Calculated results with some random noise added

wurtzite ZnO [P63mc], Sn on Zn's site next to a vacancy of O by approximate HSE06 (remark: Sn_Zn–v_O(+4) may not be converged) → binding energy Eb for Sn(Zn) (q = +2) + V(O) (q = +2) -> (Sn(Zn)-V(O)) (q = +4) (positive means attraction) -1.64 eV
wurtzite GaN [P63mc], S on N's site next to Sn on Ga's site by approximate HSE06 → binding energy Eb for neutral defects (positive means attraction) -1.13 eV
monoclinic hafnium dioxide, S–Y complex (SO–YHf) by approximate HSE06 (remark: a level of S_O–Y_Hf may be missing) → E(+/-) - E_VBM 2.55 eV
gallium(III) phosphide, vacancy–vacancy complex (VGa–VP) by approximate HSE06 → E_CBM - E(0/2-) 1.15 eV
AlN [P63mc], Ti migration by the interstitial mechanism, wurtzite, charge +2, unpaired electrons: 2 by approximate r²SCAN (remark: r2SCAN's barrier changed by +0.32 eV from the smaller supercell to the larger, so it may not be converged in the cell's size; The lowest form's or the saddle's largest moves, in the smaller cell and then in HSE06, add up to over 0.8 Å, so HSE06's value is less sure) → (0 0 1) in-plane migration barrier 2.03 eV
β-gallia, Al–Fe complex (AlGa–FeGa) by approximate HSE06 → binding energy Eb for neutral defects (positive means attraction) -0.21 eV
yttrium(III) oxide [Ia-3], C(i) migration, bixbyite, q=+4 by approximate HSE06 → migration barrier in all three dimensions 2.13 eV
monoclinic ZrO2 [P21/c], C on O's site next to N on O's site by approximate HSE06 (remark: a level of C_O–N_O may be missing) → E(2+/+) - E_VBM 2.9 eV
C-type scandium(III) oxide, F–vacancy complex (FO–VSc) by approximate HSE06 → binding energy Eb for F(O) (q = +1) + V(Sc) (q = -3) -> (F(O)-V(Sc)) (q = -2) (positive means attraction) 1.86 eV
indium gallium zinc oxide [P2/m], Si–vacancy complex (SiGa–VO), alloy in an ordered configuration by approximate HSE06 → binding energy Eb for neutral defects (positive means attraction) 0.13 eV
beta-trisilicon tetranitride, Al–C complex (AlSi–CN) by approximate HSE06 → E(0/-) - E_VBM 1.72 eV
alpha-quartz silicon dioxide [P3221], C–Cu complex (C(O)–Cu(i)) by approximate HSE06 (remark: the host may rearrange around C_O–Cu_i(-3); C_O–Cu_i(-3) may not be converged) → E(-/3-) - E_VBM 7.92 eV
aluminium oxide [R-3c], N–vacancy pair moving on the O sublattice, corundum, q=+1 by approximate r²SCAN → migration barrier in all three dimensions 2.56 eV
HfZrO4 [Pc], Ga on Hf's site next to Y on Hf's site, an ordered alloy by approximate HSE06 → E(-/2-) - E_VBM 1.12 eV
germanium oxide [P3121], Al(i) migration, α-quartz, q=+3 by approximate r²SCAN → energy barrier for migration along [0 0 1] 0.5 eV
cubic boron nitride, C–Mg complex (CB–MgB) by approximate HSE06 → binding energy Eb for C(B) (q = -1) + Mg(B) (q = -1) -> (C(B)-Mg(B)) (q = -2) (positive means attraction) -0.09 eV
bixbyite In2O3 [Ia-3], Mg on In's site next to Zn on In's site by approximate HSE06 → binding energy Eb for Mg(In) (q = 0) + Zn(In) (q = 0) -> (Mg(In)-Zn(In)) (q = 0) (positive means attraction) 1.24 eV
A-type lanthanum(III) oxide, Al–Al complex (AlLa–AlLa) by approximate HSE06 → binding energy Eb for Al(La) (q = 0) + Al(La) (q = +1) -> (Al(La)-Al(La)) (q = +1) (positive means attraction) 0.1 eV
zircon-type hafnium orthosilicate, Al–Ti complex (AlSi–TiHf) by approximate HSE06 → binding energy Eb for neutral defects (positive means attraction) 0.73 eV
α-SnO [P4/nmm], vacancy of O next to a vacancy of O by approximate HSE06 → binding energy Eb for V(O) (q = 0) + V(O) (q = +2) -> (V(O)-V(O)) (q = +2) (positive means attraction) -0.06 eV
cubic diamond (carbon), S–Si complex (SC–SiC) by approximate HSE06 → E(+/0) - E_VBM 3.34 eV
zinc-blende SiGe [F-43m], As on Si's site next to B on Si's site, an ordered alloy by approximate HSE06 (remark: As_Si–B_Si(0) can rearrange into a lower defect; B_Si(-1) can rearrange into a lower defect) → binding energy Eb for neutral defects (positive means attraction) 1.03 eV
4H-carborundum, C–N complex (C(i)–N(i)) by approximate HSE06 → E_CBM - E(+/-) 0.31 eV
gallium(III) arsenide, Cu–Si complex (CuGa–SiGa) by approximate HSE06 (remark: at or just beyond a band edge in HSE06) → E_CBM - E(+/0) 1.59 eV